* CsBaBi (space group P4/nmm, tetragonal): ML-r²SCAN+rVV10 enthalpy of formation -0.90 eV per atom
* Y2CuO4 (space group I-4): ML-DFT-r2SCAN (remark: without LO-TO splitting) maximum zone-center phonon frequency (no LO-TO splitting) 588 1/cm
* Pt(100) contact to single-layer MoTe$_2$: ML-r²SCAN+rVV10 with HSE06 band edges (remark: this method failed a lab check) φ$_{Bn}$ 0.82 eV
* TbTcO3 (space group Pnma): ML-r²SCAN+U shear modulus 75 GPa
* Li$_2$CdZnF$_6$ (space group R3, rhombohedral), V$_{\mathrm{F}}$ center: ML-DFT-HSE06 (remark: further charges may be stable) ε(+/0) − E$_v$ 5.07 eV
* (010)-oriented KI surface (space group Cmcm, orthorhombic), from the bulk band edges: ML-r²SCAN+rVV10 valence band maximum below the vacuum level 5.70 eV
* Ru$_9$Sn$_2$Ga (space group P4/mmm, tetragonal): ML-DFT-r2SCAN plasma energy 4.31 eV
* K5Cu2BCl14 (space group I4mm): ML-r²SCAN+rVV10 enthalpy of formation -1.49 eV per atom